Surrogate-model predictions

{"formula": "SiC", "case": "vacancy-mediated S_C (V_C partner), q = -2, 3C", "xc": "ML-estimated r2SCAN", "activation energy for migration [eV]": 4.22}